Estimates, from a fitted model

Columns: ML-estimated high-frequency dielectric constant; ML-estimated total thermal conductivity [W/(m K)]; ML-estimated bulk modulus [gigapascals]
RhBr3 = 6.1 1.96 23.5
BeAl2Te4 = 7.0 4.78 40.4
trigonal Rb3TaBr8O24 (P31c) = 3.22 1.05 16.9
TiH10I4O5 = 3.46 1.31 13.0
Na3SiSe3 = 4.30 1.09 24.7
SnOs2O6 = 11.0 16.4 247
hexagonal Al0.86In0.14N (P63mc) = 4.42 16.2 187
Ca0.2Eu0.8Cd2Sb2 = 16.6 1.33 41.1
Rb2Si3 = 8.4 1.49 21.4
RbMgGaN2 = 4.44 4.85 85
Cs3V3SeF24 = 2.26 0.86 12.5
LaDyO3 = 4.20 2.30 145
Tm2As2O7 = 3.45 3.83 127
Al3InSb4 = 10.9 9.2 54
Sb2PS1.92Tb0.08 = 10.9 1.16 26.9
Ag5Au2Cl11 = 5.9 0.50 27.0
K6PrCdCoO7 = 3.28 1.15 49.7
Ba4Dy2Sc4Sn2O17 = 4.03 1.84 137
SrTi4Zn3O12 = 5.4 2.62 193
Eu0.3Hf0.7O1.9 = 4.30 3.67 169
Y0.36VBi0.64O4 = 5.1 1.88 103
SrTi4N6 = 10.0 4.69 176
Al0.6336La0.0064In0.13Ga0.23N = 4.60 11.2 184
CaAs0.1P1.9O6 = 2.53 3.05 60